Learned estimates of DFT results

amorphous Si78Ta22 oxynitride with 9% N was studied in ML-DFT-HSE06 (remark: a learned potential made the glass), where its estimated band gap (tail states included) equals 4.04 eV.

MnCu2SnO6 (R3) was studied in ML-r²SCAN+U, where its compression modulus equals 195 GPa.

A dilute solid solution of tantalum in Co (Fm-3m) was studied in ML-DFT-r2SCAN, where its dissolution energy from the elemental solute equals -0.28 eV.

Zr2Tc3Cr (P4_332) was studied in ML-DFT-r2SCAN, where its compression modulus equals 193 GPa.

MgCo(RuO3)2(100) surface (Pnma) (from the bulk band edges) was studied in ML-r²SCAN+U, where its ionization potential equals 4.76 eV.

Al2BiSb (Pmc2_1) (at 300 K) was studied in ML-DFT-r2SCAN, where its lattice contribution to thermal conductivity in the isotopically pure limit equals 16.9 W/m-K.

Within ML-DFT-r2SCAN, a dilute Cu solute in Ti (P6/mmm) is found to have a dissolution energy from the elemental solute of 0.43 eV.

Within ML-DFT-r2SCAN, Ca8CeZr7O24(11-1) surface (P-1) is found to have a surface formation energy of 1.23 J m⁻².

Mn on Al's site in BaSr2AlO4F (I4/mcm) was studied in ML-r²SCAN with HSE06 band edges (remark: further charges may be stable), where its donor level (+/0) above Ev equals 2.26 eV.

Within ML-r²SCAN+rVV10, non-crystalline 85.4TeO2–8.1B2O3–6.5TiO2 (mol%) (remark: a learned potential made the glass) is found to have a density of 5.20 g/cm3.

Within ML-r²SCAN+U, RhVO4 (P4_3) is found to have a static dielectric constant ε0 of 32.7.

Within ML-DFT-r2SCAN, amorphous Ta46Ge40Li14 oxide (remark: a learned potential made the glass) is found to have a zero-frequency dielectric constant of 12.2.

Within ML-DFT-r2SCAN, Hf3Sc17Ti4CuAg9 (P4/mmm) is found to have a compression modulus of 81 GPa.

the Sr0.5Ba0.5ZrO3–Na0.5K0.5NbO3 heterointerface (substrate: Ba0.5Ca0.5HfO3(001)) was studied in an ML model of a dielectric-dependent hybrid + SOC (remark: this method failed a lab check), where its valence band lineup (Ba0.5Sr0.5ZrO3 measured from K0.5Na0.5NbO3) equals -0.69 eV.

ScWAs3 (Pmn2_1) was studied in ML-r²SCAN+rVV10, where its compression modulus equals 121 GPa.

Within ML-r²SCAN+rVV10, Ga2MgS4 (I4/m) is found to have an effective mass of a hole (m*h) of 1.42 m0.

Within ML-r²SCAN+rVV10, amorphous Ba10S71Se19 (remark: a learned potential made the glass) is found to have a modulus of elasticity in tension of 12.8 GPa.

Within ML-HSE06 + SOC, the CdSe–Mg0.9375Hg0.0625S heterointerface (substrate: Zn0.5625Mg0.4375Se(001)) (remark: this method failed a lab check) is found to have a valence band lineup (CdSe measured from Hg0.0625Mg0.9375S) of 1.34 eV.

Within ML-r²SCAN+rVV10, the (103) surface of CaGa2SnAs4 (I-42m) is found to have a surface formation energy of 0.63 J m⁻².

Within ML-DFT-HSE06, vanadium incorporated on the Sc sublattice in ScNbO4 (Pnc2) (remark: further charges may be stable) is found to have a donor level (+/0) above Ev of 2.73 eV.

rhombohedral Sr2NI (10-14) with a cubic KCl (100) overlayer was studied in ML-r²SCAN+rVV10 with HSE06 band edges, where its valence band lineup (KCl measured from Sr2NI) equals -3.94 eV.

Within ML-r²SCAN with HSE06 band edges, W incorporated on the Nb sublattice (W(Nb)) in Ca3NbFeBiO8 (Cmc2_1) (remark: further charges may be stable) is found to have an acceptor level (0/-) above Ev of 2.39 eV.

A Sc-on-N antisite defect (Sc(N)) in ScN (P6_3mc) (in the growth that favours it most) was studied in ML-r²SCAN with HSE06 band edges (remark: further charges may be stable), where its defect formation enthalpy with the Fermi energy at midgap equals 3.80 eV.

Within ML-DFT-r2SCAN, Cs2NaLiAl2Te9 (Cc) is found to have a modulus of rigidity of 6.9 GPa.

Within ML-DFT-r2SCAN, CuCd2InSe4 (Pmn21) (remark: without LO-TO splitting) is found to have a highest optical phonon frequency at Γ of 210 1/cm.

Within ML-DFT-r2SCAN, Ni2CuSi2 (C2/c) is found to have a compression modulus of 180 GPa.

CrCoIr3 (P-1) was studied in ML-r²SCAN+rVV10, where its heat of formation equals -0.09 eV atom⁻¹.

Ni on Sc's site in YAu8Sc7S16 (R-3m) was studied in ML-DFT-HSE06 (remark: further charges may be stable), where its acceptor level (0/-) above Ev equals 0.18 eV.

Within ML-r²SCAN+rVV10 with HSE06 band edges, NaCl (001) covered by Ni (111) is found to have an n-SBH of 2.73 eV.

TaB2(0001) surface (P6/mmm) was studied in ML-DFT-r2SCAN, where its O adsorption energy (r2SCAN) equals -2.29 eV.

Within ML-DFT-r2SCAN, Ca2MgS3 (Immm) is found to have an effective mass of a hole (m*h) of 0.92 m0.

Within ML-DFT-r2SCAN, MgNb4Se8 (C2/m) is found to have an intrinsic resistivity at 300 K of 185 μΩ cm.